| crystal | symmetry | system | method | remark | result |
|---|---|---|---|---|---|
| LaY₂AlO₆ | Cmc2₁ | - | ML-DFT-r2SCAN | - | predicted E_gap 4.8 eV |
| AlZr₂Sn₆ | P3m1 | - | ML-r²SCAN+rVV10 | - | heat of formation -0.2 eV atom⁻¹ |
| La-doped Co at 600 K | - | - | ML-DFT-r2SCAN | - | free energy change per solute atom on segregation from the bulk to grain boundaries -2.0 eV |
| Rb2AsO(P2O7) | Pnma | - | ML-r²SCAN+U | - | effective mass (holes) 19 m0 |
| PbZr₀.₅Ti₀.₅O₃/SrSnO₃ heterostructure grown on SrZrO₃(001) | - | - | an ML model of a dielectric-dependent hybrid with spin–orbit coupling | this method failed a lab check | conduction band offset ΔE_c (positive if lower in PbZr₀.₅Ti₀.₅O₃) -0.5 eV |
| CdSe/Hg₀.₁₈₇₅Cd₀.₈₁₂₅S₀.₈₇₅Se₀.₁₂₅ heterostructure grown on Zn₀.₃₁₂₅Mg₀.₆₈₇₅Te(001) | - | - | ML-HSE06 with spin–orbit coupling | this method failed a lab check | conduction band offset ΔE_c (positive if lower in CdSe) -0.1 eV |
| Ca₄GdY₃O₁₀ | P2₁2₁2₁ | N substituting for O | ML-r²SCAN with HSE06 band edges | further charges may be stable | E(-/0) - E_VBM 2.3 eV |
| Rb4YNp3O12 | I4/mmm | - | ML-r²SCAN+U | without LO-TO splitting | highest phonon wavenumber at q = 0 (without LO–TO splitting) 733 cm⁻¹ |
| Hf₀.₃₃Ti₀.₂₈La₀.₂₅Sc₀.₁₄O₁.₈₀₅ glass | - | - | ML-r²SCAN with HSE06's shift | a learned potential made the glass; this method failed a lab check | predicted Tauc optical gap 4.5 eV |
| Ba₄SrCa₄Nb₇Pt | I4/mmm | (116) slab | ML-DFT-r2SCAN | - | work function 2.6 eV |
| MgS0.3125Te0.6875/Zn0.3125Mg0.6875Te on InP(110) | - | - | ML-HSE06 with spin–orbit coupling | this method failed a lab check | conduction band offset ΔE_c (positive if lower in MgS₀.₃₁₂₅Te₀.₆₈₇₅) 0.1 eV |
| ZrTi₃Ga₂As₂ | P3m1 | - | ML-DFT-r2SCAN | - | heat of formation -0.8 eV atom⁻¹ |
| La₈AlAgGe | R3m | - | ML-DFT-r2SCAN | without LO-TO splitting | highest phonon wavenumber at q = 0 (without LO–TO splitting) 162 cm⁻¹ |
| Cu3Ag | Fm-3m | - | ML-DFT-r2SCAN | - | shear modulus μ 34 GPa |
| La₆Ga₂Co₅Rh₂ | Cmmm | - | ML-DFT-r2SCAN | - | shear modulus μ 21 GPa |
| La0.5Bi0.5Al0.5Sc0.5O3/BiIn0.25Lu0.75O3 on K0.5Ag0.5NbO3(001) | - | - | an ML model of a dielectric-dependent hybrid with spin–orbit coupling | this method failed a lab check | valence band offset ΔE_v (positive if lower in BiIn₀.₂₅Lu₀.₇₅O₃) -0.6 eV |